Machine-learning estimates, not calculations

With estimated HSE06, we obtain for the +1 state of interstitial Pd in BN (hexagonal) a rate-limiting migration barrier of 0.21 eV.
Calculations on Sc_Be–V_Be pair with charge -1 in BeO (wurtzite) with ML-estimated HSE06 yield a migration energy of 2.26 eV.
Calculations on molybdenum hopping via vacancies in ZnTe (F-43m) (zinc-blende, on Zn's site, paired with a vacancy of Zn, charge 0) with ML-estimated r2SCAN yield a migration energy of 1.59 eV.
Calculations on S atom at an interstitial site [-2] in SiGe (ordered zinc-blende) with ML-r2SCAN yield a migration barrier of 1.25 eV.
Calculations on the interstitial Co atom in the +3 charge state in AlN (P63mc) (wurtzite) with ML-estimated HSE06 yield a migration barrier of 2.9 eV.
Calculations on N_int in the -3 charge state in HfO2 (polar orthorhombic) with surrogate HSE06 yield a migration barrier of 1.3 eV.
Calculations on Pt-site B with an adjacent Pt vacancy in fcc Pt with ML-r2SCAN yield a kinetic barrier to long-range diffusion of 0.75 eV.
Calculations on mobile interstitial Ti, q = 0 in 4H-SiC with ML-predicted r2SCAN yield a migration enthalpy of 2.64 eV.
With ML-estimated r2SCAN, we obtain for B atom at an interstitial site in charge state -1 in GaN (wurtzite) an activation energy for migration of 1.88 eV.
With estimated r2SCAN, we obtain for the 0 state of the interstitial Cu atom in germanium an energy barrier for diffusion (excluding formation) of 0.11 eV.
With surrogate r2SCAN, we obtain for sulfur migration by the interstitial mechanism in LaAlO3 (R-3c) (rhombohedral, charge +2) a migration energy of 1.66 eV.
With surrogate r2SCAN, we obtain for migration of interstitial Ge in CdTe (F-43m) (zinc-blende, charge +2) an energy barrier for diffusion (excluding formation) of 0.79 eV.
With ML-estimated HSE06, we obtain for Sb migration by the interstitial mechanism in ZrO2 (P21/c) (monoclinic, charge +3) an activation energy for migration of 2.41 eV.
Calculations on Zr migration by the vacancy mechanism in CaF2 (Fm-3m) (fluorite-type, on Ca's site, paired with a vacancy of Ca, charge 0) with surrogate HSE06 yield a kinetic barrier to long-range diffusion of 2.99 eV.
Calculations on migration of interstitial platinum in TiO2 (P42/mnm) (rutile, charge 0) with ML-HSE06 yield a migration enthalpy of 1.2 eV.
Calculations on the P_N-V_N pair with charge +3 in Si3N4 (P63/m) (β-phase) with ML-r2SCAN yield a migration enthalpy of 3.83 eV.
With ML-r2SCAN, we obtain for Ru_int in charge state +2 in GaSb (F-43m) (zinc-blende) a migration barrier of 0.93 eV.
With ML-r2SCAN, we obtain for interstitially diffusing W in charge state +4 in rutile SnO2 an energy barrier for diffusion (excluding formation) of 1.73 eV.
With surrogate r2SCAN, we obtain for interstitially diffusing Hf [0] in InP (F-43m) (zinc-blende) a hopping barrier for long-range diffusion of 1.38 eV.
With ML-predicted r2SCAN, we obtain for As(C) diffusing via V(C) [-2] in C (Fd-3m) (diamond-cubic) a migration enthalpy of 7.46 eV.
With surrogate HSE06, we obtain for Ag(i)^+2 in SnO (tetragonal) a hopping barrier for long-range diffusion of 0.53 eV.
With ML-r2SCAN, we obtain for Lu in interstitial configuration with charge +1 in GeO2 (α-quartz) a rate-limiting migration barrier of 1.46 eV.
Calculations on interstitial Co carrying total charge +1 in ZnS (zinc-blende) with surrogate HSE06 yield a migration enthalpy of 0.54 eV.
With ML-predicted HSE06, we obtain for the +3 state of Ga on interstitial sites in WSe2 (P63/mmc) (bulk 2H) a migration enthalpy of 1.15 eV.